Q: What does ML-r2SCAN give for a film of Zr2Co on Ge(001)?
A: The specific interfacial energy is -0.51 J m⁻².

Q: What does ML-r²SCAN+rVV10 with HSE06 band edges give for CuAu(101) on ThO2(111) (fluorite structure)?
A: The ΦBn is 2.87 eV.

Task: estimate the ML-DD-RSH-CAM result for Nd in an interstitial position in dipotassium tetrathionate (Cc) (remark: further charges may be stable; 4f levels left out).
Answer: (0/+) level relative to the valence band maximum 4.59 eV

Q: What does ML-r2SCAN give for NiCu3Zn2 (Fmmm)?
A: The E_form is -0.09 eV per atom.

Task: estimate the ML-r²SCAN+rVV10 with HSE06 band edges result for a PaAs2(001) [P4/nmm]/InGaP2(100) [P-4m2] [zincblende (110)] stack, lattice match 3 (remark: this method failed a lab check).
Answer: ΦBn 1.00 eV

Task: estimate the ML-r²SCAN+rVV10 with HSE06 band edges result for TiO2(100) [P42/mnm]/GeO2(10-10) [P3121].
Answer: VBO (film − the substrate) 1.40 eV

Q: What does ML-r²SCAN+D4 give for the (010) surface of Y2ScSe3 (Immm)?
A: The work function is 2.69 eV.

Q: What does ML-r²SCAN+rVV10 with HSE06 band edges give for a Sr vacancy defect in full-Heusler Sr2AuBi (in the growth environment that most promotes this defect) (remark: further charges may be stable)?
A: The E_form (EF at midgap) is 0.75 eV.